Estimates, from a fitted model

For each compound: ML-estimated formation energy [eV/at.]; ML-estimated volume per atom [Å³ per atom]
LiTl2ReCl7: -1.20 25.9
KLaCs2I6: -1.76 50.7
Si7Al3: 0.01 18.28
Lu2Pt: -1.00 23.1
Rb2MnI6: -1.07 40.5
Li2Pr: -0.03 26.2
HMnO4: -0.99 12.39
Ba2H8IrO8: -1.50 10.60
CsBrO2 (R-3m, rhombohedral): -0.83 23.7
LaO: -3.13 17.13
Al3Cu2B36C2: -0.13 7.93
RbSbClF3: -2.36 21.6
Sb5Pt: -0.25 26.2
Ho3Ni2SbO9: -2.73 11.60
Mg2Te: -0.68 26.5
K2RbCeCl6: -2.43 33.8